All values below are estimates from a machine-learned model of what the named method would give, not calculations or measurements. Some random noise has been added.

In this work, the binding energy (positive if they attract) (between neutral defects) for P on Ga's site next to Sn on Ga's site in wurtzite GaN (P63mc) at the estimated HSE level is about 0.5 eV.
Our estimated HSE estimate of the pair binding energy (energy cost of separating the pair) for neutral pair from neutral constituents for H on O's site next to interstitial Ru in wurtzite ZnO (P63mc) is about 1.86 eV.
Note on the Ti-Si pair (Ti_i–Si_As) in cubic BAs: binding energy of the complex (positive = bound) for neutral pair from neutral constituents with estimated HSE is about 2.53 eV.
Using estimated HSE, we find that the binding energy of the complex for neutral defects (energy released on pairing) for vanadium in an interstitial position paired with a substitutional Si impurity at the Ti site in anatase TiO$_{2}$ (I4$_{1}$/amd) is 0.93 eV.
The estimated HSE data give the Eb for neutral defects (positive = bound) for the H–W complex (H_{C}–W_{i}) in 4H-silicon carbide as about 5.3 eV.
